Estimated by a model fitted to DFT

Si, Co at a substitutional site neighboring Se at a substitutional site by ML-DFT-HSE06 (remark: shallow levels aren't counted) -> (+1/0) level relative to the valence band maximum 0.95 eV
m-HfO$_2$, Hf-site Be neighboring Hf-site W by ML-estimated DFT-HSE06 -> complex binding energy (> 0 is attractive) for Fermi level at the host's own trapped hole's level -0.2 eV
α-Al$_2$O$_3$ [R-3c, no. 167], Al-site Ta neighboring Co at an interstitial site by ML-DFT-HSE06 -> complex binding energy (> 0 is attractive) for Ta$_{Al}^{+2}$ + Co$_{i}^{+2}$ ⇌ (Ta$_{Al}$-Co$_{i}$)$^{+4}$ -1.55 eV
AlN, N-site As neighboring Al-site Hf by ML-DFT-HSE06 -> complex binding energy (> 0 is attractive) for As$_{N}^{+1}$ + Hf$_{Al}^{+1}$ ⇌ (As$_{N}$-Hf$_{Al}$)$^{+2}$ -0.45 eV